- amorphous Si84La10Ta6 oxide: ML-r2SCAN meta-GGA (remark: a learned potential made the glass) ΔE_form -3.00 eV per atom
- melt-quenched amorphous Si0.65Y0.21Al0.14O1.825: ML-r2SCAN meta-GGA (remark: a learned potential made the glass) ΔE_form -3.12 eV per atom